Estimated by a model fitted to DFT

ML-predicted HSE06 predicts that the La_Ga-Nb_Zn complex in InGaZnO4 (space group P2/m) (an ordered alloy) (remark: shallow levels aren't counted) has a transition level above valence band (+2/+1) of 2.63 eV.
ML-predicted HSE06 gives the 1NN complex of B occupying one Si site with Cu on the Si sublattice in orthorhombic Si2N2O (remark: shallow levels aren't counted) a +1/0 level relative to the VBM of 0.38 eV.
ML-estimated HSE06 gives an interstitial C atom next to Ba occupying one Zr site in monoclinic ZrO2 (space group P21/c) (remark: shallow levels aren't counted) a +2/-1 level, VBM-referenced of 3.22 eV.
estimated HSE06 gives substitutional B on the Zn sublattice next to a C_Zn substitution in wurtzite ZnO (space group P63mc) (remark: shallow levels aren't counted) a position of the +3/+1 level above the VBM of 1.84 eV.
surrogate HSE06 predicts that a nearest-neighbor pair of a cadmium atom occupying a tin site and a calcium atom occupying a tin site in rutile SnO2 (space group P42/mnm) (remark: shallow levels aren't counted) has a E(+1/0) − E_VBM of 0.29 eV.
estimated HSE06 predicts that Ta at a Hf site next to Ti replacing a Hf atom in monoclinic HfO2 (remark: shallow levels aren't counted) has a transition level above valence band (-2/-3) of 5.63 eV.
ML-predicted HSE06 predicts that a complex of substitutional Te on the As sublattice and a H_i interstitial in zinc-blende BAs (remark: shallow levels aren't counted) has a ε(+1/0) above the valence band maximum of 0.16 eV.
estimated HSE06 predicts that carbon substituting for oxygen next to lithium at a beryllium site in wurtzite BeO (space group P63mc) (remark: shallow levels aren't counted) has a thermodynamic charge transition level (0/-1) from the valence band of 4.04 eV.
ML-estimated HSE06 gives a complex of an As_Si substitution and an extra, interstitial Cl atom in zircon, ZrSiO4 (remark: shallow levels aren't counted) a thermodynamic 0/-2 level above the valence band of 4.82 eV.
ML-estimated HSE06 gives the La_Ga-S_O complex in β-Ga2O3 (remark: shallow levels aren't counted) a transition level above valence band (+4/+2) of 1.28 eV.
surrogate HSE06 gives one Fe atom in an interstitial position immediately neighbouring the Te_Si substitutional defect in silicon (remark: shallow levels aren't counted) an energy of the +2/+1 transition above the valence band top of 0.56 eV.
surrogate HSE06 predicts that Li on Hf's site next to a vacancy of Hf in HfZrO4 (space group Pc) (an ordered alloy) (remark: shallow levels aren't counted) has a -1/-2 thermodynamic level (from VBM) of 1.68 eV.
ML-predicted HSE06 gives a vanadium substitutional on Si complexed with an As substitutional on C in 4H-SiC (remark: shallow levels aren't counted) a (+/0) thermodynamic transition level above the valence band edge of 1.5 eV.
ML-HSE06 gives the K_Ga-Zn_Ga complex in wurtzite GaN (remark: shallow levels aren't counted) a transition level above valence band (0/-1) of 0.84 eV.
surrogate HSE06 gives Al on C's site next to interstitial O in diamond (remark: shallow levels aren't counted) a ε(+1/0) above the valence band maximum of 1.25 eV.
ML-predicted HSE06 predicts that a complex of La in place of one Sr atom and a Nb_Sr substitution in tetragonal SrTiO3 (remark: shallow levels aren't counted) has a thermodynamic +4/+3 level above the valence band of 2.32 eV.
surrogate HSE06 gives substitutional Hf on the Al sublattice next to interstitial Be in theta-Al2O3 (space group C2/m) (remark: shallow levels aren't counted) a ε(0/-1) above the valence band maximum of 5.81 eV.
estimated HSE06 predicts that Sb occupying one Si site and N substituting for O on neighbouring sites in α-quartz SiO2 (space group P3221) (remark: shallow levels aren't counted) has a +1/0 thermodynamic level (from VBM) of 1.69 eV.
estimated HSE06 predicts that Ta substituting for B paired with Al on the B sublattice at nearest-neighbour distance in h-BN (remark: shallow levels aren't counted) has a thermodynamic charge transition level (0/-1) from the valence band of 4.63 eV.
surrogate HSE06 gives an iron atom at an interstitial site next to a hydrogen atom at an interstitial site in 2H-WSe2 (remark: shallow levels aren't counted) a (+3/+2) level measured from the valence band maximum of 0.07 eV.
estimated HSE06 predicts that a complex of a B atom occupying an Al site and a Co_i interstitial in wurtzite AlN (remark: shallow levels aren't counted) has a ε(+1/0) − E_V of 4.41 eV.
estimated HSE06 predicts that the nearest-neighbour pair of the Sn_Si substitutional defect and one Zn atom in place of a host Si atom in beta-Si3N4 (remark: shallow levels aren't counted) has a ε(-1/-2) referenced to the valence band edge of 1.6 eV.
ML-estimated HSE06 gives the nearest-neighbour pair of the Y-on-Mo substitution and interstitial Fe in 2H-MoS2 (space group P63/mmc) (remark: shallow levels aren't counted) a E(0/-1) − E_VBM of 0.95 eV.
surrogate HSE06 predicts that Ga on Sb's site next to K on Ga's site in zinc-blende GaSb (remark: shallow levels aren't counted) has a ε(+1/0) referenced to the valence band edge of 0.01 eV.